# Values estimated by a neural network for possibly hypothetical materials

CsBiClF3 (space group C2/m) was studied in ML-r2SCAN shifted to the HSE06 gap, where its n at 589 nm equals 1.73.

ZrFe6Mo2 (space group P-3m1, trigonal) was studied in ML-DFT-r2SCAN, where its mean-field transition temperature T_MF equals 1041 K.